Approximate values from a learned model (not first-principles results):

Formula; Space group; Theory; ħω_p [eV]
Ca4Pt6Au; R32, rhombohedral; ML-r2SCAN; 2.88
Sr2Pd6ZnSi; C2/m, monoclinic; ML-r2SCAN; 3.43